- BiSn2Sc6S3 (space group C2/m, No. 12): ML-r2SCAN+rVV10 highest plasma frequency 3.37 eV
- Sb2GdLuO7 (space group Imma, No. 74): ML-r2SCAN shifted to the HSE06 gap refractive index at 589 nm (along c) 2.24
- Pt4Mg27Y8Ca7 (space group I41/amd, No. 141): ML-r2SCAN meta-GGA volume 26.2 Å³ per atom
- HfCuYSe4 (space group Imma, No. 74): ML-r2SCAN meta-GGA transverse sound speed 2.16 km/s
- Ni9Be2Si (space group P4/mmm, No. 123): ML-r2SCAN meta-GGA resistivity times mean free path 11.7 ×10⁻¹⁶ Ω m²
- TiKClO6 (space group P312, No. 149): ML-r2SCAN shifted to the HSE06 gap onset of direct absorption at 1 per μm 4.23 eV
- Hf7Ti8InCu8SiIr7 (space group F-43m, No. 216): ML-r2SCAN meta-GGA interband ε2 (0.75 eV) 46.2
- K2Ti(NH2)6 (space group R-3): ML-r2SCAN meta-GGA electron polaron binding 267 meV